Surrogate-model predictions

Formula	Theory	Remark	Ideal work of separation [J/m²]
orthorhombic Ti3B4(001) grown on CrB-type nickel monoboride (111)	estimated r2SCAN+rVV10	-	4.7
F-43m TiCoSb(100) on Pnma SrSnO3(010)	estimated r2SCAN+rVV10	-	2.3
L12 ScRh3(111) grown on CaCu5-type ThIr5(0001)	estimated r2SCAN+rVV10	-	5.1
Fm-3m ZrB12(111) on P-3m1 MgBe2N2(0001)	estimated r2SCAN+rVV10	this method failed a lab check: work of separation	1.7
Pbcn Rh2S3(010) on P213 FeSi(110)	estimated r2SCAN+rVV10	-	3.2
titanium disilicide (021) [Cmcm] grown on hexagonal yttrium diboride (11-20)	estimated r2SCAN+rVV10	-	2.4
cubic iron rhodium (100) grown on cubic NbRuSb(110)	estimated r2SCAN+rVV10	this method failed a lab check: work of separation	3.2
hexagonal Ti2InN(10-10) grown on orthorhombic Pd2B(010)	estimated r2SCAN+rVV10	-	2.1
C2/m CuAl(001) on P42/ncm AuBr(001)	estimated r2SCAN+rVV10	this method failed a lab check: work of separation	0.7
interface between CuAu(101) and W-terminated tungsten carbide-type tungsten carbide (0001)	estimated r2SCAN+rVV10	this method has passed no lab check, and failed one on pairs that react	3.9
tetragonal copper dialuminide (110) grown on cubic niobium carbide (100)	estimated r2SCAN+rVV10	-	1.7
rhombohedral nickel carbide (01-12) grown on tetragonal zinc cyanamide (110)	estimated r2SCAN+rVV10	this method failed a lab check: work of separation	1.4
cubic TiIr3(111) grown on fcc platinum(111)	estimated r2SCAN+rVV10	-	5.4
Fm-3m PtSn2(111) on I4/mmm NbGa3(101)	estimated r2SCAN+rVV10	-	1.9
interface between cerium(001) and Ta-terminated ε-Fe2N-type ditantalum nitride (0001)	estimated r2SCAN+rVV10	this method has passed no lab check, and failed one on pairs that react	3.5
Fm-3m Rh2P(100) on Pnnm CrB4(101)	estimated r2SCAN+rVV10	-	4.6
cubic zirconium carbide (100) grown on hexagonal strontium(10-11)	estimated r2SCAN+rVV10	-	1.4
interface between Cu3Au(111) and β-YF3-type yttrium fluoride (010)	estimated r2SCAN+rVV10	this method failed a lab check: a work of adhesion's change between two substrates	0.4
fcc cobalt(110) grown on cuprite cuprous oxide (111)	estimated r2SCAN+rVV10	this method failed a lab check: work of separation	2.5
cubic lanthanum dihydride (111) grown on trigonal SrZn2P2(0001)	estimated r2SCAN+rVV10	this method failed a lab check: work of separation	1.8
cubic NiMnSb(111) grown on fcc copper(111)	estimated r2SCAN+rVV10	-	2.8
interface between sodium(110) and Ti-terminated aluminium diboride-type titanium diboride (0001)	estimated r2SCAN+rVV10	this method has passed no lab check, and failed one on pairs that react	1.6
Ccce AuSn4(001) on P-3m1 Ag2F(01-11)	estimated r2SCAN+rVV10	-	1.1
CsCl-type LiTl(111) grown on hexagonal perovskite Ba5Nb4O15(0001)	estimated r2SCAN+rVV10	this method failed a lab check: work of separation	1.4
Cmcm CaPtO3(010) on Fm-3m PbS(111)	estimated r2SCAN+rVV10	-	2.3
orthorhombic LaRh(010) grown on monoclinic tantalum diarsenide (20-1)	estimated r2SCAN+rVV10	-	2
cubic tantalum carbide (100) grown on cubic HfRu(100)	estimated r2SCAN+rVV10	-	5.3
tetragonal Hf5Te4(110) grown on tetragonal Ta2Se(001)	estimated r2SCAN+rVV10	-	0.6
cubic Mo3Ga(110) grown on tetragonal titanium diantimonide (110)	estimated r2SCAN+rVV10	-	3.6
trigonal silver subfluoride (10-10) grown on δ-Ni2Si(001)	estimated r2SCAN+rVV10	-	2.2
trigonal BaMg2As2(0001) grown on rhombohedral KTbS2(10-11)	estimated r2SCAN+rVV10	-	0.6
monoclinic scandium tantalate (010) grown on cubic barium telluride (100)	estimated r2SCAN+rVV10	-	1